Estimated by a model fitted to DFT

## NiS(11-20) (R3m)/YSi(010) (Cmcm) junction
estimated r2SCAN+rVV10 results
work of separation: 2.46 J/m²

## PtSn(10-11) (P6₃/mmc)/LaBr₃(10-10) (P6₃/m) junction
estimated r2SCAN+rVV10 results
remark: this method failed a lab check: work of separation
work of separation: 0.54 J/m²

## GaF₃(10-14) (R-3c)/BeSiN₂(010) (Pna2₁) junction
estimated r2SCAN+rVV10 results
work of separation: 2.43 J/m²

## Zr(0001) on NiGe(011) (MnP structure)
estimated r2SCAN+rVV10 results
remark: this method has passed no lab check, and failed one on pairs that react
work of separation: 3.75 J/m²

## Ga₂AsP(112) (P-4m2) [zincblende (110)]/FeS₂(100) (Pa-3) junction
estimated r2SCAN+rVV10 results
work of separation: 0.88 J/m²

## TiSi₂(001) (Fddd)/HfB₂(10-11) (P6/mmm) junction
estimated r2SCAN+rVV10 results
work of separation: 3.27 J/m²

## P63/mmc Os(0001) on R-3 CrGeTe3(0001)
estimated r2SCAN+rVV10 results
remark: this method failed a lab check: work of separation
work of separation: 1.09 J/m²

## Ba₃SnO(111) (Pm-3m)/Bi(0001) (R-3m) junction
estimated r2SCAN+rVV10 results
work of separation: 1.04 J/m²

## Na₄OI₂(001) (I4/mmm)/BaSe(100) (Fm-3m) junction
estimated r2SCAN+rVV10 results
work of separation: 0.46 J/m²

## Fe₃Al₂Si₄(021) (Cmcm)/TaON(11-1) (P2₁/c) junction
estimated r2SCAN+rVV10 results
remark: this method failed a lab check: work of separation
work of separation: 2.2 J/m²

## AgMg(110) on Al2O3(0001) (corundum structure)
estimated r2SCAN+rVV10 results
remark: this method failed a lab check: a work of adhesion's change between two substrates
work of separation: 1.12 J/m²

## Fm-3m Al(100) on P21 HfZrO4(001) [ferroelectric hafnia (100)]
estimated r2SCAN+rVV10 results
remark: this method failed a lab check: work of separation
work of separation: 1.17 J/m²